compound	symmetry	method	P(EF) [%]
Ce1 O1 Se2 Sn1	P4/nmm, tetragonal	ML-r2SCAN+rVV10	55